Estimates, from a fitted model

Columns: ML-estimated elastic constant c11 [GPa]; ML-estimated isotropic shear modulus [GPa]; ML-estimated formation enthalpy [eV/atom]; ML-estimated thermal conductivity λ [W/(m K)]
Al0.85B0.15: 149 37.9 -0.05 111
Sr3FeCo8Ge6: 172 52 -0.34 5.3
ZnAl0.94In0.06: 121 33.3 -0.07 67
TeF6 (tellurium hexafluoride) (Im-3m, No. 229): 15.8 7.6 -2.05 2.17
ordered Cs0.5K0.5Cl: 37.9 8.5 -2.28 1.38
Li1.35Cu0.45S (R-3m, No. 166): 85 31.5 -1.22 2.47
Ti(WO4)2: 151 33.2 -2.46 3.70
SmZr15FeB10Ge3: 278 95 -0.78 12.1
Ba5AsP3OF4: 89 24.7 -2.61 1.08
MgZnIn: 84 22.1 -0.14 66
HoNi2Ga2C: 218 57 -0.53 18.4
Pd0.53Ir0.47: 380 118 0.07 100
NaNbRh (P6_3/mmc, No. 194): 169 33.7 -0.15 24.5
CeNI: 115 24.4 -1.82 3.74
Al1.51Pt2.49: 317 73 -0.92 17.5
LaIr0.4Ru3.6Sb12: 177 55 -0.36 1.95